Surrogate-model predictions

We ran ML-predicted r²SCAN+rVV10 on the ZnAl<sub>2</sub>O<sub>4</sub> (001)/Tl (0001) interface (remark: this method failed a lab check: a work of adhesion's change between two substrates) and found that its interfacial work of separation is 0.47 J/m2.

We ran ML-predicted r²SCAN+rVV10 on R-3c AlF3(01-12) on I-42m Zr3GeO8(001) and found that its interfacial work of separation is 1.43 J/m2.

We ran ML-predicted r²SCAN+rVV10 on InAs (110) covered by WN (10-12) (remark: this method failed a lab check: work of separation) and found that its interfacial work of separation is 2.27 J/m2.

When SiC (100) (F-43m) covered by Ti<sub>2</sub>C (100) is calculated with ML-predicted r²SCAN+rVV10 (remark: this method failed a lab check: work of separation), the interfacial work of separation is 4.85 J/m2.

When P63/mmc Os(10-11) on Pm-3m NiAl(110) is calculated with ML-predicted r²SCAN+rVV10, the interfacial work of separation is 4.76 J/m2.

We ran ML-predicted r²SCAN+rVV10 on Zn<sub>2</sub>SnO<sub>4</sub> (001) [spinel (100)] covered by Cu<sub>2</sub>CdGeTe<sub>4</sub> (001) and found that its interfacial work of separation is 0.92 J/m2.

When monoclinic HfZrO<sub>4</sub> (001) [ferroelectric hafnia (100)] covered by RbI (100) is calculated with ML-predicted r²SCAN+rVV10, the interfacial work of separation is 0.46 J/m2.

When Pm-3m MgPd(110) on P-3m1 ZrS2(0001) is calculated with ML-predicted r²SCAN+rVV10 (remark: this method failed a lab check: work of separation), the interfacial work of separation is 1.19 J/m2.

When Fm-3m AcH2(111) on I4/mmm Sr4As2O(101) is calculated with ML-predicted r²SCAN+rVV10 (remark: this method failed a lab check: work of separation), the interfacial work of separation is 0.76 J/m2.

We ran ML-predicted r²SCAN+rVV10 on Mo<sub>2</sub>C (101) covered by ThGe (100) and found that its interfacial work of separation is 2.87 J/m2.

We ran ML-predicted r²SCAN+rVV10 on CuInO<sub>2</sub> (11-20) covered by ScPd<sub>3</sub> (110) (remark: this method failed a lab check: work of separation) and found that its interfacial work of separation is 2.88 J/m2.

We ran ML-predicted r²SCAN+rVV10 on Fm-3m LaH2(111) on R-3m Pt2Te3(0001) and found that its interfacial work of separation is 1.76 J/m2.

We ran ML-predicted r²SCAN+rVV10 on LaTaO<sub>4</sub> (100) covered by YGa<sub>2</sub> (10-11) (remark: this method failed a lab check: work of separation) and found that its interfacial work of separation is 1.26 J/m2.

When Te (10-10) covered by LaTe (100) is calculated with ML-predicted r²SCAN+rVV10 (remark: this method failed a lab check: work of separation), the interfacial work of separation is 1.18 J/m2.

When P63/mmc Sr(10-10) on Pnma NiGe(011) is calculated with ML-predicted r²SCAN+rVV10, the interfacial work of separation is 2.22 J/m2.

When Ge (111) covered by bcc W (111) is calculated with ML-predicted r²SCAN+rVV10 (remark: this method failed a lab check: work of separation), the interfacial work of separation is 3.52 J/m2.

When LaH<sub>2</sub> (111) covered by NbSi<sub>2</sub> (10-11) is calculated with ML-predicted r²SCAN+rVV10, the interfacial work of separation is 2.16 J/m2.

We ran ML-predicted r²SCAN+rVV10 on RbNdSe<sub>2</sub> (0001) covered by MoSi<sub>2</sub> (001) (remark: this method failed a lab check: work of separation) and found that its interfacial work of separation is 0.27 J/m2.

When Pm-3m Mg3NF3(100) on Fd-3m MgAl2O4(100) is calculated with ML-predicted r²SCAN+rVV10, the interfacial work of separation is 1.46 J/m2.

We ran ML-predicted r²SCAN+rVV10 on Fm-3m Pt(111) on Fd-3m HfMo2(110) and found that its interfacial work of separation is 6.13 J/m2.

We ran ML-predicted r²SCAN+rVV10 on R-3m RbLaSe2(11-20) on F-43m InSb(110) and found that its interfacial work of separation is 0.83 J/m2.

We ran ML-predicted r²SCAN+rVV10 on Pr<sub>2</sub>O<sub>2</sub>Se (0001) covered by K<sub>3</sub>Sb (0001) and found that its interfacial work of separation is 0.31 J/m2.

We ran ML-predicted r²SCAN+rVV10 on Nb (100) covered by Cu (100) and found that its interfacial work of separation is 3.42 J/m2.

We ran ML-predicted r²SCAN+rVV10 on I-42d CuInSe2(101) on P42/mnm MgSb2O6(101) and found that its interfacial work of separation is 0.73 J/m2.

When Th (100) covered by Hf<sub>5</sub>Ge<sub>3</sub> (10-10) is calculated with ML-predicted r²SCAN+rVV10, the interfacial work of separation is 2.94 J/m2.

When δ-NbN (100) covered by NbO (100) is calculated with ML-predicted r²SCAN+rVV10, the interfacial work of separation is 4.69 J/m2.

We ran ML-predicted r²SCAN+rVV10 on InSb (100) covered by Ga<sub>2</sub>AsP (100) [zincblende (110)] and found that its interfacial work of separation is 0.65 J/m2.

When Cu<sub>2</sub>ZnSiS<sub>4</sub> (110) covered by TiRe (100) is calculated with ML-predicted r²SCAN+rVV10 (remark: this method failed a lab check: work of separation), the interfacial work of separation is 2.22 J/m2.

We ran ML-predicted r²SCAN+rVV10 on Er (10-10) covered by Ni<sub>3</sub>S<sub>2</sub> (10-11) and found that its interfacial work of separation is 3.39 J/m2.

We ran ML-predicted r²SCAN+rVV10 on rhombohedral MoS<sub>2</sub> (0001) covered by K<sub>2</sub>SO<sub>4</sub> (100) and found that its interfacial work of separation is 0.2 J/m2.

When C-type Pr<sub>2</sub>O<sub>3</sub> (110) covered by LaPt<sub>2</sub> (110) is calculated with ML-predicted r²SCAN+rVV10 (remark: this method failed a lab check: work of separation), the interfacial work of separation is 1.75 J/m2.

We ran ML-predicted r²SCAN+rVV10 on Si (100) covered by ZnAl<sub>2</sub>Se<sub>4</sub> (001) and found that its interfacial work of separation is 0.89 J/m2.